Rough figures, taken from calculations and perturbed at random.

For reference, the approximate HSE06 energy barrier for three-dimensional migration for Si_i diffusion in GeO2 (P3121, α-quartz, charge state 0) (remark: r2SCAN's barrier changed by +0.45 eV from the smaller supercell to the larger, so it may not be converged in the cell's size; In r2SCAN a form with the displaced host atom further from the guest, or the host further rearranged, lies up to 0.1 eV below the lowest compact form; At the highest saddle the closed shell isn't the lowest electronic state) is 3.70 eV.
For Al migration by the vacancy mechanism in TaN (P-6m2, WC-type, on Ta's site, paired with a vacancy of Ta) (remark: 2 of the search's elastic bands or relaxations gave no result, which could hide a lower path), the maximum saddle-point energy of jumps in which the solute moves expected from approximate r²SCAN is 1.30 eV.
In the case of Sc on Zr's site next to Ta on Zr's site in monoclinic ZrO2 (P21/c), the Eb for (Sc_Zr-Ta_Zr)⁰ formed from Sc_Zr⁻¹ + Ta_Zr⁺¹ (> 0 is attractive) from approximate HSE06 is 0.21 eV.
Turning to a complex of a B substitutional on C and a vanadium substitutional on Si in 4H-SiC, the approximate HSE06 Eb for neutral pair from neutral constituents (> 0 is attractive) amounts to 1.13 eV.
Approximate r²SCAN | Ca_i diffusion in SiC (P63mc, 4H, charge state +2) | Em (3D, upper bound) | 3.53 eV
According to approximate r2SCAN+rVV10 with HSE06 band edges, the barrier height for electrons going from Ta2O5 to NiPS3 for monoclinic NiPS3 (001) on top of monoclinic Ta2O5 (100) equals about 0.3 eV.
For the energy of segregation from the bulk of a-Ti0.50Si0.50/Si interface model 5 with P_Si in plane 5 (site 2, 4 Si in the first shell), approximate r2SCAN (VASP, relaxed) yields about -0.12 eV.
Estimated Eb for neutral pair from neutral constituents (> 0 is attractive) for O on C's site next to a vacancy of C in 3C-SiC (F-43m) (approximate HSE06): 1.6 eV.
The donor level (0/+1) above Ev for a vacancy on the O sublattice in cassiterite (SnO2), according to approximate HSE06, is 2.17 eV.
Q: What is the approximate HSE06 energy with respect to the main interfacial site when replacing Si in the silicon interior for GaP on Si(001) with Pb incorporated on Si sites at the interface (1.69×10¹⁴ per cm²)? A: about 0.1 eV.
Within the approximate HSE06 approximation, the change in the band offsets of Si relative to Si0.75Ge0.25 for Sn_Ge or Sn_Si at the interface between Si and the Si0.75Ge0.25(001) substrate (1.66×10¹⁴ per cm²) (remark: the alloy is an ordered stand-in) takes the value 0.01 eV.
We consider Sb_i diffusion in TiO2 (P42/mnm, rutile, charge state +5) (remark: r2SCAN's barrier changed by -0.58 eV from the smaller supercell to the larger, so it may not be converged in the cell's size), for which the approximate r²SCAN Em (3D, upper bound) is 2.3 eV.
Within approximate PBE0, the double donor level (+1/+2) above Ev for the Ca-Cl pair (Ca_Al–Cl_O) in α-Al2O3 comes to about 0.83 eV.
In approximate r2SCAN with HSE06 band edges, the electron injection barrier associated with Sc2Pt on Ge(001) (remark: this method failed its lab check) is 0.76 eV.
Approximate LDA (VASP, on a learned potential's structure, mesh ang: 32) predicts the average segregation energy per defect for a Σ5(310) grain boundary in Cu with C in hole 2 and C for its roomy atom and S for its tight atom to be about -1.24 eV.
The shift of the VBO and CBO (AlAs − GaAs) for phosphorus occupying the arsenic site at the boundary between the AlAs layer and the underlying GaAs(001) (1.56×10¹⁴ per cm²), according to approximate HSE06, is about 0.01 eV.
Modelling diffusion of the B_C-V_C complex in SiC (P63mc, 4H, charge state +1) with approximate r²SCAN, one finds that the Em (3D, upper bound) is about 6.11 eV.
